Surrogate-model predictions

| formula | space group | case | theory | remark | result |
|---|---|---|---|---|---|
| wurtzite GaN | P63mc | Y on Ga's site next to a vacancy of N | ML-predicted HSE06 | shallow levels aren't counted | thermodynamic charge transition level (+3/+2) from the valence band 0.33 eV |
| silicon | - | Cl interstitial adjacent to one Be atom in an interstitial position | ML-estimated HSE06 | shallow levels aren't counted | transition level above valence band (+1/0) 1.13 eV |
| α-Al2O3 | R-3c | nearest-neighbor pair of an oxygen vacancy and a cadmium atom occupying an aluminum site | ML-predicted HSE06 | shallow levels aren't counted | +1/0 ionization level above the VBM 3.67 eV |
| tetragonal rutile SnO2 | - | C in place of one O atom paired with a Ca_Sn substitution | ML-predicted HSE06 | shallow levels aren't counted | +2/0 ionization level above the VBM 2.45 eV |
| α-quartz SiO2 | P3221 | interstitial Cu next to interstitial vanadium (V, which isn't a vacancy) | surrogate HSE06 | shallow levels aren't counted | transition level above valence band (+2/+1) 3.61 eV |
| baddeleyite (ZrO2) | - | magnesium substituting for zirconium next to zinc at a zirconium site | ML-HSE06 | shallow levels aren't counted | location of ε(0/-1) above the valence band edge 1.15 eV |
| o-HfO2 | Pca21 | first-neighbour pair formed by F substituting for O and one Cu atom in an interstitial position | ML-HSE06 | shallow levels aren't counted | +2/0 ionization level above the VBM 4.67 eV |
| zinc-blende GaP | - | single C interstitial next to Ge on the Ga sublattice | ML-HSE06 | shallow levels aren't counted | ε(0/-1) − E_V 1.28 eV |